## film of CuBSe<sub>2</sub>(110) (I-42d) on Ta<sub>3</sub>B<sub>2</sub>(100) (P4/mbm)
ML-r²SCAN+rVV10 results
remark: this method failed a lab check
work of separation W<sub>sep</sub>: 2.8 J m⁻²